Estimates, from a fitted model

Columns: ML-estimated modulus of rigidity [GPa]; ML-estimated volume modulus [GPa]; ML-estimated Debye temperature Θ_D [kelvins]; ML-estimated melting point [K]; ML-estimated thermal conductivity λ [W/(m K)]
Fe2Sn11W15: 80 180 293 1750 7.1
F: 3.52 4.0 157 78.0 2.33
CrGaNi: 63 140 392 1363 11.7
AlLiO7P2 (C2, #5): 62 100 683 1299 3.81
SrH4MoO6: 18.2 38 327 817 1.59
Ba0.92Mg4Sb5.75Sn6.25: 21.8 43 207 869 10.4
Fe2PdS4: 28.9 65 303 1193 4.39
Ge4SiSn3: 36.9 65 296 780 6.5